tetragonal Sr$_4$OF$_6$ (space group P4$_2$/nmc) by ML-DD-RSH-CAM with spin-orbit coupling → estimated bandgap 8.63 eV
trigonal Ta$_4$Al$_3$Co$_2$B$_2$Mo (space group P-31c) by ML-DFT-r2SCAN → incompressibility 211 GPa